Estimated by a model fitted to DFT

Task: estimate the estimated HSE06 result for the nearest-neighbour pair of a single Ti atom replacing Si and interstitial Ni in zircon-type HfSiO4.
Answer: binding energy for Ti_Si(-1) + Ni_i(-1) → Ti_Si–Ni_i(-2) 0.81 eV

Q: What does estimated HSE06 give for substitutional tungsten on the molybdenum sublattice beside substitutional gallium on the molybdenum sublattice in bulk 2H-MoS2?
A: The binding energy of the neutral pair is -0.08 eV.

Task: estimate the surrogate HSE06 result for a vacancy of As next to interstitial K in zinc-blende BAs.
Answer: binding energy (positive if they attract) (v_As(-1) + K_i(+1) → v_As–K_i(0)) 1.76 eV

Q: What does ML-estimated HSE06 give for the first-neighbour pair formed by Ca at a site normally held by Ga and a single Na atom replacing Ga in wurtzite GaN?
A: The association energy for Ca_Ga(-1) + Na_Ga(-1) → Ca_Ga–Na_Ga(-2) is -0.13 eV.